These calculated values have been blurred a little, so none is exact

Crystal; Symmetry; System; Functional; Remark; Result
3C-SiC; -; vacancy of C next to a vacancy of C; approximate HSE06; -; energy gain upon v_C(0) + v_C(0) → v_C–v_C(0) 1.7 eV
Cu2O; Pn-3m; Zn_Cu-Zn_Cu pair; approximate HSE06; the host may rearrange around Zn_Cu–Zn_Cu(-1); fixed-charge binding energy for Zn_Cu(-1) + Zn_Cu(0) → Zn_Cu–Zn_Cu(-1) 1.03 eV
zinc-blende GaAs; -; In_Ga-Te_As complex; approximate HSE06; -; binding energy (positive if they attract) (Fermi level at the valence band's top) -0.32 eV
α-quartz SiO2; P3221; P_Si-P_Si pair; approximate HSE06; -; Fermi-level-dependent binding energy at the valence band's top -1.39 eV
HfZrO4; Pc; La on Zr's site next to Y on Zr's site, an ordered alloy; approximate HSE06; "the host may rearrange around La_Zr–Y_Zr(+1); the host may rearrange around La_Zr(+1)"; fixed-charge binding energy (q = +1) 0.86 eV
β-Si3N4; P63/m; B_Si-Hf_Si pair; approximate HSE06; -; binding energy (positive if they attract) (between neutral defects) -0.03 eV
monoclinic HfO2; P21/c; Mg_Hf substitution paired with tungsten substituting for hafnium; approximate HSE06; -; binding energy (positive if they attract) (Mg_Hf(-2) + W_Hf(0) → Mg_Hf–W_Hf(-2)) 0.25 eV
wurtzite AlN; P63mc; H atom at an interstitial site beside Y replacing an Al atom; approximate HSE06; -; binding energy (positive if they attract) (between neutral defects) 0.38 eV
rutile GeO2; -; 1NN complex of the N-on-O substitution with one Al atom in place of a host Ge atom; approximate HSE06; -; binding energy for all-neutral constituents -0.16 eV
wurtzite GaN; P63mc; substitutional manganese on the gallium sublattice beside a Cd_Ga substitution; approximate HSE06; -; binding energy associated with Cd_Ga(-1) + Mn_Ga(0) → Cd_Ga–Mn_Ga(-1) -0.09 eV
rhombohedral LaAlO3; R-3c; vacancy on the O site beside Hf on the Al site; approximate HSE06; -; pair binding energy at total charge 0 0.32 eV
zinc-blende BAs; -; C on As's site next to a vacancy of B; approximate HSE06; -; binding energy for all-neutral constituents 1.52 eV
β-Ga2O3; -; H atom at an interstitial site beside Ca at a Ga site; approximate HSE06; -; binding energy (positive if they attract) (Ca_Ga(0) + H_i(+1) → Ca_Ga–H_i(+1)) 0.47 eV
InGaZnO4; P2/m; Mg occupying one Zn site adjacent to the F_i defect, an ordered alloy; approximate HSE06; "Mg_Zn–F_i can rearrange into a lower defect; F_i can rearrange into a lower defect"; binding energy (attraction positive) for Mg_Zn(0) + F_i(-1) → Mg_Zn–F_i(-1) 0.15 eV
monoclinic ZrO2; -; F_i-H_i complex; approximate HSE06; "F_i–H_i can rearrange into a lower defect; the host may rearrange around F_i(0); F_i can rearrange into a lower defect"; binding energy (positive if they attract) (F_i(0) + H_i(+1) → F_i–H_i(+1)) 0.43 eV
zinc-blende InP; -; nearest-neighbor pair of interstitial H and Cd substituting for In; approximate HSE06; -; binding energy for E_F pinned at the conduction band's bottom 0.78 eV